Neural-network predictions for materials that may not exist:

Cu3Mg3O12Te2 in Ia-3d by ML-r²SCAN → shear modulus of elasticity 62 GPa
Ba7CaO40Ti16 in P4_22_12 by ML-r²SCAN → shear modulus of elasticity 52 GPa
C2H8N10 in P2_1/c by ML-r²SCAN+rVV10 → shear modulus of elasticity 7.7 GPa
Co4PtTl3 in R-3m by ML-r²SCAN → shear modulus of elasticity 24.9 GPa
AsAu3Ca2CsNa in Pnma by ML-r²SCAN → shear modulus of elasticity 14.5 GPa
Cs2LiAsO4 in Cmc21 by ML-PBEsol → shear modulus of elasticity 12.7 GPa
ZnGa3B3S3O3 in Pmm2 by ML-r²SCAN → shear modulus of elasticity 29.7 GPa
Sc9Ti4Co6Ge12 in I4/mmm by ML-r²SCAN → shear modulus of elasticity 77 GPa
Ag3Ge2Si3P6 in P2221 by ML-r²SCAN+rVV10 → shear modulus of elasticity 43.6 GPa
CuMg2Sr in Cmcm by ML-r²SCAN → shear modulus of elasticity 19.3 GPa
Nb3V2Y3Zr in Imma by ML-r²SCAN → shear modulus of elasticity 28.2 GPa
C6H10MnN8O in P-1 by ML-r²SCAN+rVV10 → shear modulus of elasticity 7.8 GPa
Zr4Hf2In5 in P2/m by ML-r²SCAN → shear modulus of elasticity 54 GPa
Au3Pt7YbZn4 in P-31m by ML-r²SCAN → shear modulus of elasticity 45.4 GPa
CdGeHf5Sn6Zr5 in P6_3/mcm by ML-r²SCAN → shear modulus of elasticity 70 GPa
LaYHfNb3 in R-3m by ML-r²SCAN → shear modulus of elasticity 23.9 GPa